Formula	Symmetry	Functional	Result
Al<sub>3</sub>Ta<sub>2</sub>	#12	ML-DFT-r2SCAN	imaginary part of the dielectric constant due to interband transitions at 0.75 eV 34.1
Hf3Pd9Ga3Si2	P-62m	ML-DFT-r2SCAN	estimated band gap including spin-orbit coupling 0.00 eV
Ag<sub>8</sub>F<sub>46</sub>In<sub>7</sub>Mn	#2	ML-r2SCAN+U	bulk modulus under hydrostatic loading 36 GPa
AlNi<sub>6</sub>Si<sub>5</sub>	#71	ML-DFT-r2SCAN	imaginary part of the dielectric constant due to interband transitions at 1.5 eV 23.8